Surrogate-model predictions

baddeleyite (ZrO2), In substituting for Zr and one Cl atom in place of a host O atom side by side / ML-predicted HSE06 / binding energy evaluated at the conduction band's bottom 0.9 eV
4H-SiC, 0 state of Ta_Si + V_Si complex / estimated r2SCAN / activation energy for migration 4.77 eV
HfZrO4 (Pc), one Na atom in an interstitial position with the N-on-O substitution as its nearest neighbour, an ordered alloy / estimated HSE06 / binding energy (positive if they attract) (N_O(+5) + Na_i(+1) → N_O–Na_i(+6)) -0.31 eV
monoclinic HfO2, Mn interstitial as a nearest neighbour of the Si_Hf substitutional defect / estimated HSE06 / energy gain upon Si_Hf(0) + Mn_i(+4) → Si_Hf–Mn_i(+4) 1.81 eV